A fitted model's guesses for materials that may not exist:

Compound, Symmetry, System, Theory, Remark, Result
V2ScO3, P-1, (-213) surface, ML-r2SCAN, -, E_vac − E_VBM 2.35 eV
bcc Cr, -, dilute Al dopant, ML-r2SCAN, -, dissolution energy from the elemental solute -0.40 eV
ScSn2/InGaAs2 (110) Schottky junction, -, -, ML-r²SCAN with HSE06 band edges, this method failed a lab check, φBn -0.26 eV
"amorphous Si–Li–O (29.6 at.% Si, 7.4 at.% Li and 63 at.% O)", -, -, ML-r²SCAN+rVV10, a learned potential made the glass, formation energy relative to the pure elements -2.91 eV/atom